{"compound": "cesium magnesium thallium selenide (CsMg₂TlSe₄)", "space_group": "P3₂21, no. 154", "method": "ML-r²SCAN+rVV10", "remark": "without LO-TO splitting", "ω_max(Γ) [cm^-1]": 318}
{"compound": "RbIn7P7N3", "space_group": "P21/m", "method": "ML-r2SCAN", "remark": "without LO-TO splitting", "ω_max(Γ) [cm^-1]": 818}
{"compound": "Pa4InAl3C8", "space_group": "P3121", "method": "ML-HSE06", "remark": "without LO-TO splitting", "ω_max(Γ) [cm^-1]": 827}
{"compound": "barium bromide (BaBr₂)", "space_group": "P3̄m1, no. 164", "method": "ML-r²SCAN+rVV10", "remark": "without LO-TO splitting", "ω_max(Γ) [cm^-1]": 138}
{"compound": "Zn3SnS4", "space_group": "I-42m", "method": "ML-r2SCAN", "remark": "without LO-TO splitting", "ω_max(Γ) [cm^-1]": 303}
{"compound": "Cu₂HgGeS₄", "space_group": "Pmn2₁, no. 31", "method": "ML-r2SCAN", "remark": "without LO-TO splitting", "ω_max(Γ) [cm^-1]": 385}
{"compound": "MgCdSi2Sb4", "space_group": "C2/c", "method": "ML-r²SCANh", "remark": "without LO-TO splitting", "ω_max(Γ) [cm^-1]": 363}
{"compound": "CaPtSiO5", "space_group": "P-1", "method": "ML-r2SCAN", "remark": "without LO-TO splitting", "ω_max(Γ) [cm^-1]": 950}
{"compound": "Ca7Cu8NiO16", "space_group": "Fmm2", "method": "ML-r2SCAN", "remark": "without LO-TO splitting", "ω_max(Γ) [cm^-1]": 660}
{"compound": "barium tantalum nitride (Ba₂TaN₃)", "space_group": "Cmc2₁, no. 36", "method": "ML-r2SCAN", "remark": "without LO-TO splitting", "ω_max(Γ) [cm^-1]": 859}
{"compound": "Tl2MgU3O11", "space_group": "R-3c", "method": "ML-r²SCAN+U", "remark": "without LO-TO splitting", "ω_max(Γ) [cm^-1]": 806}
{"compound": "La₄HgC₂N₆O₁₀", "space_group": "P1̄, no. 2", "method": "ML-r2SCAN", "remark": "without LO-TO splitting", "ω_max(Γ) [cm^-1]": 2212}
{"compound": "MnAs₂Se₄", "space_group": "R3̄m, no. 166", "method": "ML-r²SCAN+rVV10", "remark": "without LO-TO splitting", "ω_max(Γ) [cm^-1]": 248}
{"compound": "In2Si2SnSe5S5", "space_group": "P-1", "method": "ML-r²SCAN+rVV10", "remark": "without LO-TO splitting", "ω_max(Γ) [cm^-1]": 557}
{"compound": "Mg₆SiGe₂TeS₁₁", "space_group": "P4₁, no. 76", "method": "ML-r2SCAN", "remark": "without LO-TO splitting", "ω_max(Γ) [cm^-1]": 487}
{"compound": "sodium lanthanum scandium selenide (Na₃LaSc₂Se₆)", "space_group": "C2/m, no. 12", "method": "ML-r²SCAN+rVV10", "remark": "without LO-TO splitting", "ω_max(Γ) [cm^-1]": 252}